* orthorhombic TlCuNpS$_3$ (Cmcm), vacancy-mediated sulfur self-diffusion, ion charge: -2, path: the easiest: ML-HSE06 on a learned potential's paths activation barrier for hopping 0.9 eV
* cubic Ca$_6$Ag$_{16}$Ti (Im$\bar{3}$m), vacancy-mediated silver self-diffusion, path: the easiest: ML-r2SCAN on a learned potential's paths activation barrier for hopping 0.5 eV
* tetragonal TiNbF$_6$ (I4/mmm), vacancy-mediated fluorine self-diffusion, ion charge: -1, path: the easiest: ML-HSE06 on a learned potential's paths activation barrier for hopping 0.6 eV
* tetragonal SrCuO$_2$ (P4/mmm), oxygen interstitial migration, path: the easiest: ML-r2SCAN on a learned potential's paths activation barrier for hopping 1.3 eV
* C18H14FNO3S (P-1), F migration by the vacancy mechanism, charge: -1, path: the easiest: ML-r2SCAN+rVV10 on a learned potential's paths activation barrier for hopping 1.1 eV
* Ge7Si25 (P1), Si migration by the vacancy mechanism, charge: 2, path: the easiest: ML-HSE06 on a learned potential's paths activation barrier for hopping 0.6 eV
* trigonal AlTiNS$_2$ (P3m1), aluminum interstitial migration, path: the easiest: ML-r2SCAN+rVV10 on a learned potential's paths activation barrier for hopping 1.2 eV
* Nb2Zn5GaB2 (P4/mbm), Zn migration by the interstitial mechanism, path: the easiest: ML-r2SCAN on a learned potential's paths activation barrier for hopping 0.2 eV
* Ni16AgP4O28 (P-3), O migration by the vacancy mechanism, charge: 2, path: the easiest: ML-r2SCAN on a learned potential's paths activation barrier for hopping 1.3 eV
* triclinic K$_2$ZnSe$_3$S (P1), vacancy-mediated sulfur self-diffusion, ion charge: -2, path: the easiest: ML-r2SCAN+rVV10 on a learned potential's paths activation barrier for hopping 0.8 eV
* Sr2GeO4 (P3), Sr migration by the vacancy mechanism, charge: 2, path: the easiest: ML-r2SCAN on a learned potential's paths activation barrier for hopping 1.2 eV
* tetragonal PdSe (P4$_2$/m), vacancy-mediated palladium self-diffusion, ion charge: 2, path: the easiest: ML-r2SCAN on a learned potential's paths activation barrier for hopping 1.5 eV
* olivine MgFeSiO$_4$, silicon interstitial migration, ion charge: 2, path: the easiest: ML-r2SCAN on a learned potential's paths activation barrier for hopping 1.4 eV
* rhombohedral K$_6$NpO$_6$ (R$\bar{3}$), potassium interstitial migration, ion charge: 2, path: the easiest: ML-r2SCAN on a learned potential's paths activation barrier for hopping 0.4 eV
* cubic Mg$_3$BeTe$_4$ (P$\bar{4}$3m), tellurium interstitial migration, path: the easiest: ML-HSE06 on a learned potential's paths activation barrier for hopping 0.3 eV
* tetragonal NdOBr (P4/nmm), bromine interstitial migration, path: the easiest: ML-r2SCAN+rVV10 on a learned potential's paths activation barrier for hopping 0.1 eV